ML estimates for possibly hypothetical materials (not first-principles results).

Formula	Theory	Remark	ΔEv (AlSb relative to In0.5Al0.5As0.4375Sb0.5625) [eV]
AlSb/In0.5Al0.5As0.4375Sb0.5625 on GaSb(001)	ML-HSE06+SOC	this method failed a lab check	0.02